# Surrogate-model predictions

[ML-r2SCAN] Fe₅As₂P₃O₂₀ (Pc), at T = 300 K: lattice thermal diffusivity = 1.24 mm²/s
[ML-r2SCAN] BaSr3Sn3PbO12 (Pnma), at 300 K: lattice thermal diffusivity = 1.17 mm²/s
[ML-r2SCAN] La₂O₂Se (P3̄m1), at T = 300 K: lattice thermal diffusivity = 5.7 mm²/s
[ML-r²SCAN+U] Ni2O3 (P-1), at 300 K: lattice thermal diffusivity = 4.2 mm²/s
[ML-r²SCAN+U] CrMnP2O7 (C2), at 300 K: lattice thermal diffusivity = 1.06 mm²/s
[ML-r2SCAN] SrMg₆SnS₄O₄ (P1), at T = 300 K: lattice thermal diffusivity = 1.24 mm²/s
[ML-r2SCAN] B₂(CN₂)₃ (C2/m), at T = 300 K: lattice thermal diffusivity = 9.2 mm²/s
[ML-r²SCAN+rVV10] La2OS2 (Ibam), at 300 K: lattice thermal diffusivity = 1.99 mm²/s